These calculated values have been blurred a little, so none is exact

[approximate HSE06] diamond cubic Si (space group Fd-3m), interstitial Ni (remark: at or just beyond a band edge in HSE06): (+/0) CTL above the VBM = 0.08 eV
[approximate HSE06] monoclinic HfO₂ (space group P2₁/c), tantalum–nitrogen complex (Ta(Hf)–Nᵢ) (remark: Ta_Hf–N_i can rearrange into a lower defect): (4+/3+) CTL above the VBM = 1.74 eV